Estimated by a model fitted to DFT

When lead bromide (100) [Pnma] on an indium monoselenide (0001) [P6₃/mmc] substrate is calculated with ML-predicted r2SCAN+rVV10, the work of separation (WoS) is 0.14 J/m2.
We ran ML-predicted r2SCAN+rVV10 on PdCoO₂(0001) [R3̄m] on a cobalt(111) [Fm3̄m] substrate and found that its work of separation (WoS) is 4.57 J/m2.
When molybdenum(111) [Im3̄m] on a LuRh₂(100) [Fd3̄m] substrate is calculated with ML-predicted r2SCAN+rVV10, the work of separation (WoS) is 4.42 J/m2.
When I41/amd HfSiO4(110) on R-3m RbHoS2(10-14) is calculated with ML-predicted r2SCAN+rVV10, the work of separation (WoS) is 0.49 J/m2.